Machine-learned estimates follow: all values approximate what the named method would give, and none is a calculation or measurement. Some random noise has been added.

ML-predicted HSE06 | an extra F atom between lattice sites immediately neighbouring one H atom in an interstitial position in orthorhombic Si2N2O (remark: all defects neutral) | pair binding energy | 4.79 eV
The ML-predicted HSE06 functional places the defect-defect binding energy for the nearest-neighbour pair of a single Br atom replacing Ge and the Sc_Ge substitutional defect in SiGe, ordered as zinc blende (the real alloy is random) (remark: all defects neutral) at about 1.26 eV.
Estimated pair dissociation energy (energy needed to split the neutral pair into isolated neutral defects) for a pair of adjacent defects in In2O3 (Ia-3) comprising a single Au atom replacing In and Ru on the In sublattice (ML-predicted HSE06): 0.3 eV.
As for the dopant-decorated vacancy MgBe2V in germanium (remark: all defects neutral), the cumulative binding energy with ML-predicted HSE06 comes out at about 3.04 eV.
Modelling one vanadium atom in an interstitial position and Mg substituting for Ge on neighbouring sites in SiGe, ordered as zinc blende (the real alloy is random) (remark: all defects neutral) with ML-predicted HSE06, one finds that the binding energy is about 1.84 eV.
ML-predicted r2SCAN puts the energy of segregation (dopant at the optimal interface site minus dopant in the semiconductor) for the Bi-on-Ge substitution in the interfacial region of TaSi2 (CrSi2 type)/Ge(110) (remark: an idealized interface) at about -1.41 eV.
In ML-predicted HSE06, the binding energy (cost of moving the two defects far apart, all species neutral) associated with Al substituting for In as a nearest neighbour of the Li interstitial in zinc-blende InP is about 0.3 eV.
Checked the ML-predicted r2SCAN relaxed separation energy per unit area for Pd(111) bonded to wurtzite-type BeO(10-10) with Cl at 10.0 atoms per nm² in between (remark: not checked against measurements) and got 0.01 J/m2.
We report the ML-predicted HSE06 neutral-pair binding energy (positive when the pair is more stable than its separate neutral parts) for SiGe, ordered as zinc blende (the real alloy is random) with the Hf_i defect sitting right next to the F_Si substitutional defect as 3.41 eV.
With the ML-predicted HSE06 functional, the association energy (energy released on pairing, with all species neutral) for a complex of Ca substituting for Ti and the Nb_i defect at nearest-neighbour separation in rutile TiO2 works out to about 5.1 eV.
